Estimated by a model fitted to DFT

{"formula": "β-SiC", "case": "Al_Si-Cl_C complex", "xc": "estimated HSE06", "charge-neutral pair binding energy [eV]": 3.36}
{"formula": "HfZrO4", "sg": "Pc", "case": "Ti_Hf-W_Hf pair, an ordered alloy", "xc": "ML-HSE06", "energy lowering upon pairing, Ti_Hf(0) + W_Hf(0) → Ti_Hf–W_Hf(0) [eV]": 0.11}
{"formula": "monoclinic ZrO2", "case": "complex of As in place of one O atom and substitutional In on the Zr sublattice", "xc": "estimated HSE06", "fixed-charge binding energy (q = -2) [eV]": 0.17}
{"formula": "wurtzite GaN", "case": "Ge_Ga substitution paired with an extra, interstitial Co atom", "xc": "estimated HSE06", "binding energy at E_F = the conduction band's bottom [eV]": -0.36}
{"formula": "rutile TiO2", "case": "interstitial Cl as a nearest neighbour of one Ge atom in place of a host Ti atom", "xc": "ML-estimated HSE06", "fixed-charge binding energy for Ge_Ti(0) + Cl_i(+1) → Ge_Ti–Cl_i(+1) [eV]": 0.07}
{"formula": "monoclinic HfO2", "case": "defect pair of Cu replacing Hf and an interstitial vanadium atom", "xc": "estimated hybrid DFT (HSE06)", "E_bind (isolated defects minus complex) for (Cu_Hf-vanadium_i)^• from Cu_Hf′′ + vanadium_i^••• [eV]": 2.95}
{"formula": "diamond cubic Si", "sg": "Fd-3m", "case": "first-neighbour pair formed by an extra K atom between lattice sites and one P atom in place of a host Si atom", "xc": "estimated HSE06", "defect-pair binding energy for P_Si(+1) + K_i(+1) + 2 e⁻ → P_Si–K_i(0) [eV]": 0.08}
{"formula": "zinc-blende SiGe", "sg": "F-43m", "case": "one Sn atom in place of a host Ge atom in the first coordination shell of the H_Si substitutional defect, an ordered alloy", "xc": "estimated HSE06", "binding energy, neutral complex from neutral partners [eV]": 0.74}
{"formula": "alpha-quartz SiO2", "sg": "P3221", "case": "substitutional Li on the Si site as a nearest neighbour of P on the Si sublattice", "xc": "ML-predicted HSE06", "binding energy (positive if they attract) (Li_Si(-3) + P_Si(+1) → Li_Si–P_Si(-2)) [eV]": 3.32}
{"formula": "C", "sg": "Fd-3m", "case": "interstitial F immediately neighbouring O at an interstitial site", "xc": "ML-HSE06", "E_B (neutral) [eV]": 1.63}
{"formula": "theta-Al2O3", "sg": "C2/m", "case": "Mg on Al's site next to S on O's site", "xc": "estimated HSE06", "pair binding energy for a Fermi level at mid-gap [eV]": 0.09}
{"formula": "orthorhombic Si2N2O", "case": "nearest-neighbor pair of a V_N vacancy and As on the N site", "xc": "ML-HSE06", "binding energy with the Fermi level at the valence band's top [eV]": -0.79}